Properties predicted by machine learning for materials that may not exist (not first-principles results):

Compound	Space group	Method	Remark	Highest optical phonon frequency at Γ [cm-1]
La<sub>4</sub>NO<sub>3</sub>Cl<sub>3</sub>	No. 186	ML-r2SCAN	without LO-TO splitting	579
Ga<sub>7</sub>SiGe<sub>16</sub>As<sub>7</sub>Rh	No. 149	ML-r2SCAN	without LO-TO splitting	330
Ba2LaRhO6	C2/m	ML-r2SCAN	without LO-TO splitting	726
apatite-type strontium chlorovanadate	-	ML-r2SCAN	without LO-TO splitting	913
SrNi<sub>2</sub>TiTaN<sub>5</sub>	No. 9	ML-HSE06	without LO-TO splitting	892
calcium stannate (CaSnO<sub>3</sub>)	No. 167	ML-r2SCAN	without LO-TO splitting	741
Rb3Lu2Cl9	R-3c	ML-r2SCAN+rVV10	without LO-TO splitting	305
K2LiBP2O8	P21/c	ML-r2SCAN0	without LO-TO splitting	1329
SrAs2P	Pm	ML-r2SCAN	without LO-TO splitting	391
Ca<sub>12</sub>Al<sub>6</sub>Cu<sub>2</sub>RuRh<sub>3</sub>	No. 141	ML-r2SCAN	without LO-TO splitting	338
BaNi2F6	P4/m	ML-r2SCAN+U	without LO-TO splitting	497
Ca<sub>12</sub>Cr<sub>2</sub>Ni<sub>3</sub>Mo<sub>2</sub>O<sub>25</sub>	No. 2	ML-r2SCAN+U	without LO-TO splitting	760
RbBaTaSe<sub>4</sub>	No. 11	ML-r2SCAN	without LO-TO splitting	298
Ca<sub>3</sub>MoO<sub>5</sub>	No. 63	ML-r2SCAN+U	without LO-TO splitting	708
Y2Ta3GaB2	P6/mmm	ML-r2SCAN	without LO-TO splitting	561
BaCaCl<sub>4</sub>F<sub>16</sub>	No. 12	ML-r2SCAN+rVV10	without LO-TO splitting	679